{"formula": "orthorhombic CsDyZnTe3", "sg": "Cmcm", "xc": "ML-r2SCAN+rVV10, quasi-harmonic to first order", "mean linear thermal expansion coefficient at room temperature from r2SCAN [ppm/°C]": 20}
{"formula": "rhombohedral Ni3CoTe8", "sg": "R-3", "xc": "ML-r2SCAN", "G-modulus [GPa]": 40}
{"formula": "rhombohedral Y4Ir3", "sg": "R-3m", "xc": "ML-r2SCAN", "room-temperature resistivity [μΩ-cm]": 18}
{"formula": "Ru2V", "sg": "Pnma", "case": "(101) surface", "xc": "ML-PBEsol", "workfunction [eV]": 4.6}
{"formula": "TiV2B2N", "sg": "Pmmn", "xc": "ML-PBEsol", "G-modulus [GPa]": 210}
{"formula": "triclinic C24H12B2N4Ge4", "sg": "P-1", "xc": "ML-r2SCAN+rVV10", "m_h [m₀]": 2.6}
{"formula": "monoclinic La8Bi3Sb3", "sg": "C2", "case": "(051) face", "xc": "ML-r2SCAN", "E_ads(S) from r2SCAN [eV]": -3.7}
{"formula": "tetragonal tin", "sg": "I4/mmm", "case": "isolated Au impurity", "xc": "ML-r2SCAN", "E_sol relative to the pure solute element [eV]": 0.2}
{"formula": "Cd2Ni4PdO8", "sg": "Fm-3m", "xc": "ML-r2SCAN+U and HSE06", "static dielectric constant ε_0": 10}
{"formula": "a-HfO2–largely disordered Ti3Tl interface", "xc": "ML-r2SCAN", "remark": "a learned potential made the glass", "unrelaxed work of separation [J/m²]": 3.3}
{"formula": "hexagonal iridium", "sg": "P6_3/mmc", "case": "isolated Mn impurity", "xc": "ML-r2SCAN+rVV10", "E_sol relative to the pure solute element [eV]": -0.8}
{"formula": "SrCO3(101)/Ca3BN3(110) heterostructure", "xc": "ML-r2SCAN+rVV10 with HSE06 band edges", "valence band offset ΔE_v (positive if lower in Ca3BN3) [eV]": -4.2}